Machine-learning estimates, not calculations

Q: What does ML-predicted HSE06 give for a nearest-neighbor pair of a La atom occupying a Hf site and B on the Hf site in baddeleyite-type HfO2?
A: The association energy for B_Hf(0) + La_Hf(-1) → B_Hf–La_Hf(-1) is 1.27 eV.